ReB2/Si(001) stack, with segregated Se / ML-r²SCAN / interface energy 2.25 J/m²
CuSe2/c-BN(001) stack / ML-r²SCAN / interface energy 4.00 J/m²
YIr2/3C-SiC(001) stack / ML-r²SCAN / interface energy 1.48 J/m²
VIr on Ga2AsP(001) / ML-r²SCAN / interface energy 1.06 J/m²
ScGa/GaP(001) stack / ML-r²SCAN / interface energy -0.37 J/m²
HfSi2/AlGaN2(10-10) stack / ML-r²SCAN / interface energy 0.70 J/m²
Hf/Ge(001) stack / ML-r²SCAN / interface energy -0.94 J/m²
PdH on GaN(10-10) / ML-r²SCAN / interface energy 0.83 J/m²
Cu2Sb on InAlP2(001) / ML-r²SCAN / interface energy 0.57 J/m²
Ir on AlN(000-1) / ML-r²SCAN / interface energy 2.55 J/m²
RhTe2 on AlSb(001) / ML-r²SCAN / interface energy 0.30 J/m²
TiZn2/SiGe(001) stack / ML-r²SCAN / interface energy 0.55 J/m²
Cu3Se2/ZnO(0001) stack / ML-r²SCAN / interface energy 1.02 J/m²
Re/Si(001) stack, with segregated Al / ML-r²SCAN / interface energy 0.96 J/m²
Cu2Sb/AlGaN2(0001) stack / ML-r²SCAN / interface energy 1.35 J/m²
Ni5Ga3/AlP(001) stack / ML-r²SCAN / interface energy 1.00 J/m²
NiSi on InAlP2(110) / ML-r²SCAN / interface energy 1.29 J/m²
Co/AlN(10-10) stack / ML-r²SCAN / interface energy 3.41 J/m²
PtBi/AlN(000-1) stack / ML-r²SCAN / interface energy 2.02 J/m²
TiPt3 on GaP(110) / ML-r²SCAN / interface energy 0.74 J/m²
Ni2P/Si(001) stack, with segregated Al / ML-r²SCAN / interface energy 0.57 J/m²
ZrIr3 on diamond(001) / ML-r²SCAN / interface energy 4.08 J/m²
Pt5Ga3/ZnSe(001) stack / ML-r²SCAN / interface energy 0.96 J/m²
ScIr/InAs(001) stack / ML-r²SCAN / interface energy 0.41 J/m²